Pd(111) in contact with Mg-ended MgB2(0001) by ML-r2SCAN+rVV10 → interlayer distance at the interface 2.19 Å
Bi(0001) in contact with C-ended Ti3AlC(001) by ML-r2SCAN+rVV10 → interlayer distance at the interface 2.27 Å
Hf(0001) in contact with AlF3(10−10) by ML-r2SCAN+rVV10 → interlayer distance at the interface 1.57 Å
CuZn(110) on PbWO4(101) (scheelite structure) by ML-r2SCAN+rVV10 → interlayer distance at the interface 2.38 Å
Bi(0001) in contact with Ca-ended CaSnO3(010) by ML-r2SCAN+rVV10 → interlayer distance at the interface 2.90 Å
CoAl(110) in contact with NaCl(110) by ML-r2SCAN+rVV10 → interlayer distance at the interface 2.52 Å
Tl(0001) on NbO(110) (niobium monoxide structure) by ML-r2SCAN+rVV10 → interlayer distance at the interface 2.13 Å
Au(111) in contact with ZrSi2(001) by ML-r2SCAN+rVV10 → interlayer distance at the interface 1.89 Å